| crystal | space group | method | remark | predicted electronic band gap [eV] |
|---|---|---|---|---|
| Na3La2PuS6 | C2/m | ML-r²SCAN+rVV10 | - | 0.97 |
| Dy3InO6 | R-3 | ML-TASK | 4f levels left out | 5.23 |
| Sr3Zn2CuSi2Pt5 | C2/m | ML-DFT-r2SCAN | - | 0.00 |
| Sc3RhZn2 | P-3m1 | ML-DFT-r2SCAN | - | 0.00 |
| GeTeS3 | Pna21 | ML-r²SCAN+rVV10 | - | 1.36 |
| FeTi6AsO16 | C2/m | ML-DFT-r2SCAN | - | 1.56 |
| RbNa3Li12Si4O16 | I4/m | ML-DFT-r2SCAN | - | 5.68 |
| La5Sn3P | P6_3/mcm | ML-DFT-r2SCAN | - | 0.00 |
| ordered La2CI0.75Cl0.25N3 | P-1 | ML-DFT-r2SCAN | - | 2.58 |
| LiHfZr3N4 | R-3m | ML-DFT-r2SCAN | - | 0.00 |
| V2Co3Ga | P6_3/mmc | ML-DFT-r2SCAN | - | 0.00 |
| NaPuSn2Cl8 | P3m1 | ML-r²SCAN+rVV10 | - | 0.97 |